Estimates, from a fitted model

Columns: ML-estimated Poisson ratio; ML-estimated volume per atom [Å³ per atom]; ML-estimated linear thermal expansion coefficient [ppm/°C]; ML-estimated bulk modulus [GPa]
KLuPb<sub>3</sub>Se<sub>8</sub>O<sub>26</sub> 0.28 15.16 19.5 36
ZnAlEu2P3 0.24 22.9 11.1 60
Ag<sub>2</sub>Se<sub>0.9</sub>S<sub>0.1</sub> 0.41 20.3 20.9 63
Ti<sub>3</sub>H<sub>2</sub>C<sub>3</sub>N<sub>2</sub> 0.24 9.10 11.0 140
Ta<sub>0.95</sub>Ni<sub>0.05</sub>C<sub>0.98</sub> [Fm-3m, cubic] 0.24 11.00 7.1 340
Ti0.9V0.1Zr0.86O0.1 0.33 19.19 8.4 110
KCu<sub>2</sub>F<sub>5</sub> 0.29 13.45 20.6 40